Machine-learning estimates, not calculations

With ML-predicted HSE06, we obtain for Mg on Ga's site next to interstitial H in wurtzite GaN (space group P63mc) a binding energy of the complex (positive if bound) for Mg_Ga^{-} + H_i^{+} -> (Mg_Ga–H_i)^{0} of 1.12 eV.
Calculations on the complex formed by a Ni interstitial defect and a Ga atom occupying a Zr lattice site in baddeleyite (ZrO2) with estimated HSE06 yield a binding energy of the complex (positive if bound) for Ga_Zr^{0} + Ni_i^{3+} -> (Ga_Zr–Ni_i)^{3+} of 1.05 eV.
With ML-estimated r2SCAN, we obtain for diffusion of interstitial O in diamond-cubic C (space group Fd-3m) (-2 charge state) a migration barrier of 2.37 eV.
Calculations on the complex formed by a Mo atom occupying an Y lattice site and a Ca atom occupying an Y lattice site in cubic Y2O3 (space group Ia-3) with ML-HSE06 (remark: shallow levels aren't counted) yield an acceptor ionization energy (0/-) of 4.25 eV.
Calculations on the complex formed by a B monovacancy and a Mo atom occupying a B lattice site in cubic BN (space group F-43m) with estimated HSE06 yield a binding energy of the complex (positive if bound) for Fermi level at the valence band maximum of 1.32 eV.
Calculations on the complex formed by a Zn atom occupying an Al lattice site and a S atom occupying an O lattice site in sapphire (Al2O3) with surrogate HSE06 (remark: shallow levels aren't counted) yield a (5+/3+) level relative to the valence band maximum of 0.23 eV.
With estimated HSE06, we obtain for the complex formed by a Fe interstitial defect and a Mg atom occupying a Hf lattice site in polar orthorhombic HfO2 (space group Pca21) (remark: shallow levels aren't counted) a (-/2-) level relative to the valence band maximum of 4.23 eV.
Calculations on diffusion of Te-site F via Te vacancies in zinc-blende ZnTe (space group F-43m) (-1 charge state) with ML-HSE06 yield a migration barrier of 2.1 eV.
With ML-HSE06, we obtain for the complex formed by a Sb atom occupying a Si lattice site and a S atom occupying a C lattice site in 4H-SiC (remark: shallow levels aren't counted) a (2+/+) level relative to the valence band maximum of 1.71 eV.
Calculations on the complex formed by a Te monovacancy and a Br atom occupying a Te lattice site in zinc-blende CdTe with ML-estimated HSE06 yield a binding energy of the complex (positive if bound) for Fermi level at the valence band maximum of -0.38 eV.
With ML-HSE06, we obtain for the complex formed by a N atom occupying an O lattice site and an Al atom occupying a Ga lattice site in β-Ga2O3 (remark: shallow levels aren't counted) a (3+/2+) level relative to the valence band maximum of 0.88 eV.
With ML-estimated HSE06, we obtain for Pt on Si's site next to interstitial Si in diamond cubic Si (space group Fd-3m) (remark: shallow levels aren't counted) a (+/0) level relative to the valence band maximum of 0.42 eV.
Calculations on Al on Ge's site next to F on Ge's site in diamond-cubic Ge (space group Fd-3m) with ML-estimated HSE06 yield a binding energy of the complex (positive if bound) for Al_Ge^{-} + F_Ge^{3+} -> (Al_Ge–F_Ge)^{2+} of 1.75 eV.
With estimated HSE06, we obtain for the complex formed by a Zn atom occupying an In lattice site and a La atom occupying an In lattice site in bixbyite In2O3 (space group Ia-3) a binding energy of the complex (positive if bound) for La_In^{0} + Zn_In^{0} -> (La_In–Zn_In)^{0} of 0.43 eV.
With ML-estimated HSE06, we obtain for the complex formed by a Na atom occupying a Zr lattice site and a La atom occupying a Zr lattice site in zircon-type ZrSiO4 (remark: shallow levels aren't counted) a (+/0) level relative to the valence band maximum of 0.33 eV.
With surrogate r2SCAN, we obtain for diffusion of interstitial W in zinc-blende InP (space group F-43m) (+4 charge state) a migration barrier of 1.95 eV.
With ML-estimated HSE06, we obtain for diffusion of As-site I via As vacancies in ordered zinc-blende InGaAs2 (space group P-4m2) (-1 charge state) a migration barrier of 2.86 eV.
Calculations on the complex formed by a Sb atom occupying a Sr lattice site and an As atom occupying a Sr lattice site in tetragonal SrTiO3 (space group I4/mcm) with ML-predicted HSE06 yield a binding energy of the complex (positive if bound) for As_Sr^{-} + Sb_Sr^{-} -> (As_Sr–Sb_Sr)^{2-} of 0.61 eV.
Calculations on the complex formed by a Ti atom occupying a Sc lattice site and a Ca atom occupying a Sc lattice site in cubic Sc2O3 (space group Ia-3) with estimated HSE06 (remark: shallow levels aren't counted) yield a (+/0) level relative to the valence band maximum of 0.45 eV.
Calculations on the complex formed by a Mg atom occupying a W lattice site and a Hf atom occupying a W lattice site in 2H-WS2 with estimated HSE06 (remark: shallow levels aren't counted) yield a (2-/3-) level relative to the valence band maximum of 1.26 eV.
With estimated HSE06, we obtain for the complex formed by a Si atom occupying a Zn lattice site and an Al atom occupying a Zn lattice site in sphalerite (ZnS) a binding energy of the complex (positive if bound) for Al_Zn^{+} + Si_Zn^{2+} -> (Al_Zn–Si_Zn)^{3+} of -0.8 eV.
With ML-predicted HSE06, we obtain for Re on Ce's site next to Zn on Ce's site in ceria (CeO2) (space group Fm-3m) (remark: shallow levels aren't counted) a (-/2-) level relative to the valence band maximum of 3.29 eV.
Calculations on the complex formed by a Nb atom occupying a W lattice site and a Ga atom occupying a W lattice site in 2H-WSe2 (space group P63/mmc) with surrogate HSE06 yield a binding energy of the complex (positive if bound) for Ga_W^{+} + Nb_W^{-} -> (Ga_W–Nb_W)^{0} of 0.5 eV.
Calculations on diffusion of Si-site Mg via Si vacancies in fluorite-type NiSi2 (space group Fm-3m) with ML-predicted r2SCAN yield a migration barrier of 1.95 eV.
Calculations on the complex formed by a Si-on-O antisite defect and a N atom occupying an O lattice site in α-quartz SiO2 (space group P3221) with ML-predicted HSE06 yield a binding energy of the complex (positive if bound) for N_O^{+} + Si_O^{3+} -> (N_O–Si_O)^{4+} of 2.26 eV.
Calculations on diffusion of interstitial Cr in rutile GeO2 (space group P42/mnm) (+3 charge state) with estimated HSE06 yield a migration barrier of 1.69 eV.
With ML-estimated HSE06, we obtain for the complex formed by a Ca atom occupying a Ga lattice site and an As-on-Ga antisite defect in zinc-blende GaAs a binding energy of the complex (positive if bound) for As_Ga^{0} + Ca_Ga^{-} -> (As_Ga–Ca_Ga)^{-} of 0.17 eV.
With surrogate HSE06, we obtain for the complex formed by an Y atom occupying a Ti lattice site and a Ca atom occupying a Ti lattice site in anatase (TiO2) a binding energy of the complex (positive if bound) for neutral defects of 0.26 eV.
Calculations on the complex formed by a Co interstitial defect and a Sc atom occupying a Be lattice site in wurtzite BeO with ML-estimated HSE06 (remark: shallow levels aren't counted) yield a (3+/2+) level relative to the valence band maximum of 2.87 eV.
Calculations on the complex formed by a Sc atom occupying an Al lattice site and a Sb atom occupying an Al lattice site in wurtzite AlN (space group P63mc) with ML-estimated HSE06 yield a binding energy of the complex (positive if bound) for neutral defects of 0.25 eV.
Calculations on the complex formed by a Sc atom occupying a Hf lattice site and a Na atom occupying a Zr lattice site in monoclinic HfZrO4 (space group Pc) (ordered alloy structure) with estimated HSE06 yield a binding energy of the complex (positive if bound) for Na_Zr^{0} + Sc_Hf^{-} -> (Na_Zr–Sc_Hf)^{-} of 0.58 eV.